| Compound | Symmetry | System | Functional | Remark | Result |
|---|---|---|---|---|---|
| Ca2SrWO6 | C2 | - | ML-HSE06 hybrid DFT | - | electronic permittivity 3.56 |
| amorphous Ba64Zr29La7 oxide | - | - | ML-r2SCAN+rVV10 | a learned potential made the glass | density 5.40 g/cm³ |
| P-1 Ca2V2O7(001) grown on P42/mnm TiO2(100) | - | - | ML-r2SCAN+rVV10 with HSE06 band edges | - | valence offset (film less substrate) -0.69 eV |
| PrN0.27O1.09 on top of 4H-SiC | - | - | ML-r2SCAN with hybrid band edges | a learned potential made the glass; this method failed a lab check; 4f levels left out | electron barrier -0.42 eV |
| Cs3Y3PuSe8 | R-3m | - | ML-r2SCAN+rVV10 | - | predicted band gap 0.67 eV |
| ordered Mg1.5Cd0.5RhCuP2(113) surface | P-4m2 | - | ML-r2SCAN+rVV10 | - | surface energy 1.14 J/m² |
| HAsTeO5 | P21/c | neutral H vacancy, H-rich | ML-r2SCAN meta-GGA | - | formation energy 3.35 eV |
| largely disordered Ni3Hf on amorphous ZrO2 | - | - | ML-r2SCAN meta-GGA | a learned potential made the glass | unrelaxed work of separation 3.79 J/m² |
| Al3Cu2 | P4/mbm | - | ML-r2SCAN meta-GGA | - | resistivity at 300 K 7.5 μΩ cm |
| Co0.55Fe0.22B0.17Hf0.06 glass | - | - | ML-r2SCAN meta-GGA | a learned potential made the glass | formation energy -0.02 eV/atom |
| MgS0.375Se0.625/Hg0.375Mg0.625S on InP(001) | - | - | ML-HSE06 + SOC | this method failed a lab check | electron barrier from the first layer into the second -1.12 eV |
| amorphous B0.41Si0.25H0.22P0.12 (density 2.162 g/cm³) | - | - | ML-r2SCAN+rVV10 | a learned potential made the glass | formation energy 0.11 eV/atom |
| Ir(110)–ML HfS2 interface | - | - | ML-r2SCAN+rVV10 with HSE06 band edges | this method failed a lab check | electron barrier 0.60 eV |
| Hg2SiSe4 | I41/a | - | ML-HSE06 hybrid DFT | - | electronic permittivity 7.51 |
| Be9BO9N(010) surface | Cm | - | ML-r2SCAN meta-GGA | - | surface energy 1.58 J/m² |
| HfNbAl11Mo | P-6m2 | - | ML-r2SCAN meta-GGA | - | shear modulus 81 GPa |
| FeRh5Ga4 | P4/mmm | (103) surface | ML-r2SCAN+rVV10 | - | work function 4.77 eV |
| P-4m2 AlInAs2(001) [zincblende (100)] on R-3m RbHoS2(10-11) | - | - | ML-r2SCAN+rVV10 with HSE06 band edges | 4f levels left out | valence offset (film less substrate) 1.84 eV |
| Mg4CdTe4S | I-4 | - | ML-r2SCAN+rVV10, with HSE06's ε∞ | - | static dielectric constant 7.7 |
| Pnnm FeAs2(010) grown on P3221 SiO2(01-11) | - | - | ML-r2SCAN+rVV10 with HSE06 band edges | - | valence offset (film less substrate) 3.03 eV |
| La3Ti9GaCN4 | P-3m1 | - | ML-r2SCAN meta-GGA | - | formation energy -1.03 eV per atom |
| TiSi on 3C-SiC(001) | - | - | ML-r2SCAN meta-GGA | - | interface energy 2.37 J/m² |
| La4Ni3Pd | Pmm2 | - | ML-r2SCAN meta-GGA | - | plasma frequency 4.15 eV |
| interface between Nb6C5 and CdSe(000-1) | - | - | ML-r2SCAN with HSE06 band edges | this method failed a lab check | electron barrier 0.01 eV |
| LiSrGaF6 | P-31c | - | ML-HSE06 hybrid DFT | - | predicted band gap 9.03 eV |
| ScMn6FeF22 | R-3 | 300 K | ML-r2SCAN+U | - | isotopically pure lattice thermal conductivity 2.63 W/(m K) |
| Hf8BTi3N4(01-12) surface | R-3m | - | an ML model of the study of adsorption in HSE06 (starting from r2SCAN's structures) | - | adsorption energy of H by HSE06 -1.33 eV |
| ZnTiTa2O8 | P-421m | - | ML-HSE06 hybrid DFT | - | formation energy -2.79 eV per atom |
| AuIn2(111)–ML PtS2 interface | - | - | ML-r2SCAN+rVV10 with HSE06 band edges | this method failed a lab check | electron barrier 0.81 eV |
| amorphous Bi0.33In0.26Ga0.24Ti0.17O1.58 | - | - | ML-r2SCAN+rVV10 | a learned potential made the glass | formation energy -2.01 eV/atom |
| amorphous tantalum hafnium zirconium silicon oxynitride (Ta0.44Hf0.28Zr0.16Si0.12O1.277N0.629) | - | - | ML-r2SCAN+rVV10 | a learned potential made the glass | Young's modulus 139 GPa |
| Na3Bi(BO3)(PO4) | P21/m | - | ML-HSE06, on the structure from r2SCAN | - | electronic permittivity in HSE06 2.86 |